The numbers that follow are not calculations or measurements: all are machine-learned estimates of what the specified method would give. Some random noise has been added.

We consider the Au(001)/ReB2(10-10) (rhenium diboride structure) interface after the addition of N at 9.3 atoms per nm² (remark: not checked against measurements), for which the ML-estimated r2SCAN relaxed adhesion energy (work per area to split the interface, minimized over which surface keeps the impurity) is 0.61 J/m².
Property: bulk-to-interface transfer energy (dopant energy at the best interface site minus that in the semiconductor); system: Cu at an interstitial site at the junction of YPd3 and Ge(001) (remark: an idealized interface); ML-estimated r2SCAN value: -1.1 eV.
The ML-estimated r2SCAN+rVV10 result for the relaxed interfacial work of separation of the Al(111)/rhombohedral trifluoride-type AlF3(01-12) interface after the addition of H at 0.50 monolayer coverage (remark: this method failed a lab check: a work of adhesion's change between two substrates) is about 1.0 J/m2.
The pair binding strength (energy by which the neutral pair lies below its separate neutral constituents) for silicon containing interstitial vanadium and an extra Fe atom between lattice sites as nearest neighbours, according to ML-estimated HSE06, is about 1.3 eV.
Checked the ML-estimated HSE06 pair binding energy for La at a site normally held by Ge next to substitutional Hf on the Si site in SiGe, ordered as zinc blende (the real alloy is random) (remark: all defects neutral) and got 2.7 eV.
For reference, the ML-estimated r2SCAN interfacial dopant segregation energy for the Cl_i defect at the boundary between Ge(110) and a film of Mo3Si (A15) (remark: an idealized interface) is -2.8 eV.
This section concerns an interstitial Ti atom attached to a complex of one vacancy and one Te on adjoining lattice sites in Si (Fd-3m), whose incremental binding energy (separate cluster and interstitial minus the combined complex, all neutral) in ML-estimated HSE06 is 2.6 eV.
As for the Sb_O substitutional defect and substitutional W on the Ti site side by side in rutile TiO2, the pair binding energy (energy of the isolated neutral defects minus that of the neutral pair) with ML-estimated HSE06 comes out at -1.0 eV.
